A fitted model's guesses for possibly hypothetical materials

| formula | space group | case | functional | remark | result |
|---|---|---|---|---|---|
| AgCu2PS4 | Pmn21 | F on S's site, in the growth that favours it most | ML-r2SCAN with HSE06 band edges | further charges may be stable | formation energy with Fermi level in mid gap 1.47 eV |
| Y4AlGa4Cu2Ag | P3m1 | - | ML-DFT-r2SCAN | - | formation energy -0.58 eV/atom |